Predictions of a model fitted to DFT for real and hypothetical materials:

Calculations on Sb on Sn's site in La3CuSnSe7 [P63] with ML-r2SCAN+rVV10 with HSE06 band edges (remark: further charges may be stable) yield an ε(+/0) − E_v of 1.10 eV. With ML-r2SCAN, we obtain for Na2HfO3 (sodium hafnate) [C2] a high-frequency dielectric constant ε_∞ of 3.30. Calculations on the P41212 Ti5Si4 (100)/P63mc AlN (10-10) interface with ML-r2SCAN+rVV10 with HSE06 band edges (remark: this method failed a lab check) yield an E_c − E_F at the interface of 2.43 eV. Calculations on the KTaO3–CaSn0.75Hf0.25O3 heterointerface, strained to LaAlO3 (001) with an ML model of a dielectric-dependent hybrid + SOC (remark: this method failed a lab check) yield a conduction-band edge of CaHf0.25Sn0.75O3 above that of KTaO3 of 1.78 eV. With ML-r2SCAN, we obtain for a (010) slab of SnRuLaCa [Pnma] a γ_surf of 0.80 J/m². With ML-r2SCAN, we obtain for the B_Ni–Ni_B double antisite in Ni2CoLuB2 [Fm-3m] (charge: 0) an antisite pair formation energy (nearby sites) of 2.33 eV. Calculations on Cr2YLa3K6S12 [I-4m2] with ML-r2SCAN yield a bulk modulus of 42.4 GPa. With ML-r2SCAN with HSE06 band edges, we obtain for ErAu on SiGe(001) (remark: this method failed a lab check; 4f levels left out) an E_c − E_F at the interface of 0.31 eV.